Machine-learning estimates, not calculations

With ML-estimated HSE06, we obtain for substitutional Zn on the Ga site with one Mn atom in an interstitial position as its nearest neighbour in hexagonal GaN a binding energy for Zn_Ga(-1) + Mn_i(+2) → Zn_Ga–Mn_i(+1) of 1.6 eV.
Calculations on Be on the Hf sublattice paired with the F interstitial at nearest-neighbour distance in monoclinic HfO2 with ML-predicted HSE06 yield an energy released by the reaction Be_Hf(0) + F_i(-1) → Be_Hf–F_i(-1) of 1.98 eV.
With estimated HSE06, we obtain for the Cl_N-Nb_Al pair in wurtzite AlN a fixed-charge binding energy (q = -1) of 2 eV.
Calculations on interstitial Cu next to interstitial Cu in silicon with surrogate HSE06 yield a fixed-charge binding energy (q = +2) of -0.21 eV.
With ML-predicted HSE06, we obtain for the first-neighbour pair formed by one Zr atom in place of a host Al atom and an interstitial N atom in α-Al2O3 a complex binding energy for total charge +3 of -0.63 eV.